Surrogate-model predictions for known or invented materials (not calculations)

tetragonal rubidium potassium tin sulfide RbKSnS3 (I-42m) | ML-r²SCAN and r²SCAN+rVV10 | high-frequency dielectric constant ε∞: 3.8
rhombohedral Hg2NiTeO6 (R-3) | ML-r²SCAN | high-frequency dielectric constant ε∞: 5.8
tetragonal barium magnesium nitride BaMg2N2 (I4/mmm) | ML-r²SCAN | r2SCAN-calculated ε_inf: 6.0
rhombohedral magnesium chromium oxide MgCrO4 (R-3c) | ML-r²SCAN | high-frequency dielectric constant ε∞: 3.5
Ni3(BO3)2 (Pnnm) | ML-HSE06, on the structure from r²SCAN+U | high-frequency dielectric constant ε∞: 3.6
monoclinic Ag2WTe4O12 (C2/c) | ML-HSE06, on the structure from r²SCAN | high-frequency dielectric constant ε∞: 4.3
Li3CrF6 (C2/c) | ML-PBEsol+U | high-frequency dielectric constant ε∞: 2.3
monoclinic sodium zirconium fluoride Na5Zr2F13 (C2/m) | ML-r²SCAN | high-frequency dielectric constant ε∞: 2.1
monoclinic lutetium copper indium oxide LuCu3In2O6 (C2/m) | ML-HSE06 | high-frequency dielectric constant ε∞: 4.4
triclinic TiC4H4O4·4H2O (P-1) | ML-HSE06 | high-frequency dielectric constant ε∞: 2.6
monoclinic SrCaLaBiO6 (Pc) | ML-r²SCAN | high-frequency dielectric constant ε∞: 4.2
K6Be8O11 (P-1) | ML-HSE06 | high-frequency dielectric constant ε∞: 2.5
monoclinic gallium hafnium oxide Ga2HfO5 (C2/c) | ML-HSE06 | high-frequency dielectric constant ε∞: 3.8
trigonal KGaTeO3·3H2O (P31c) | ML-r²SCAN | high-frequency dielectric constant ε∞: 2.8
triclinic AgMgPS4 (P-1) | ML-r²SCAN | high-frequency dielectric constant ε∞: 5.1
trigonal Pa3Zn14AsO24 (P312) | ML-HSE06 | high-frequency dielectric constant ε∞: 4.0
BiAsO3 (Pc) | ML-HSE06 | high-frequency dielectric constant ε∞: 4.6
rhombohedral Mg17CrGeBi4As3O34 (R3c) | ML-r²SCAN+U and HSE06 | high-frequency dielectric constant ε∞: 3.7
double perovskite LiLa2TaO6 | ML-HSE06 | high-frequency dielectric constant ε∞: 4.1
triclinic Sc4B5C5 (P1) | ML-r²SCAN | high-frequency dielectric constant ε∞: 12
monoclinic lutetium niobium chromium oxide Lu2Nb5Cr2O18 (P2_1) | ML-HSE06 | high-frequency dielectric constant ε∞: 5.2
triclinic Ca2Fe2SiMoO10 (P-1) | ML-r²SCAN | r2SCAN-calculated ε_inf: 4.5
orthorhombic silver rhodium tin sulfide AgRhSnS4 (Imma) | ML-r²SCAN | high-frequency dielectric constant ε∞: 10
MgSnO3 (P21/c) | ML-r²SCAN | r2SCAN-calculated ε_inf: 3.7